ML estimates:

La2Ga8SnMo4Ru2 (space group #194) by ML-DFT-r2SCAN => ωp 2.4 eV
Sr3IrAu (space group #12) by ML-DFT-r2SCAN => ωp 2.2 eV
Hf23Zr6SbN10 (space group #139) by ML-DFT-r2SCAN => ωp 2.6 eV
Ba2Ni6CSb (space group #166) by ML-DFT-r2SCAN => ωp 2.3 eV
Ba3Ti20Si6 (space group #225) by ML-DFT-r2SCAN => ωp 1.4 eV
V2Ni8Pt (space group #12) by ML-r²SCAN+rVV10, from the Fermi surface => mean plasma energy ħω_p 2.7 eV
La7YIn3GeRh2 (space group #146) by ML-DFT-r2SCAN => ωp 1.7 eV
Hf3CoNi2 (space group #65) by ML-DFT-r2SCAN => ωp 4.0 eV